Sc$_{8}$Ni$_{3}$Pd$_{21}$ in P4$_{1}$32 by ML-MS2 → predicted band gap 0.00 eV
Pb$_{2}$LuInS$_{4}$ in Cmmm by ML-DFT-r2SCAN → predicted band gap 0.00 eV
LiUO2(BO3) in P21/c by ML-DFT-r2SCAN → predicted band gap 2.37 eV
K$_{2}$VOF$_{5}$ in Imm2 by ML-r2SCAN+U → predicted band gap 3.61 eV